# Output of a DFT surrogate for real and hypothetical materials

| Formula | Space group | Theory | Electron effective mass [m0] |
|---|---|---|---|
| NbBi3O7 | P-1, #2 | ML-r2SCAN, without spin-orbit coupling, over all directions | 1.40 |
| Ge26H20N2S6 | P-1, #2 | ML-r2SCAN+rVV10 | 0.67 |
| Cs5CoWCl7F6 | P-4m2 | ML-r2SCAN+U+rVV10 | 17.5 |
| ZnAgCsF4 | I4mm, #107 | ML-r2SCAN | 0.51 |
| V2MnMgO8 | C2/m, #12 | ML-r2SCAN+U | 4.7 |
| RbSmY2Co2GeSe9 | P-1 | ML-r2SCAN+rVV10 | 3.6 |
| GaHPo | Cm, #8 | ML-r2SCAN+rVV10 | 0.199 |
| C9H16BNS | Cc, #9 | ML-r2SCAN+rVV10 | 4.5 |
| Ni8O9 | R-3m, #166 | ML-r2SCAN+U | 1.92 |
| GaNaK2As2 | Ibam, #72 | ML-r2SCAN+rVV10 | 0.202 |
| Au2HgSiSe2S2 | C2, #5 | ML-r2SCAN | 0.33 |
| ScBiLi2Se4 | P2/m, #10 | ML-r2SCAN | 0.63 |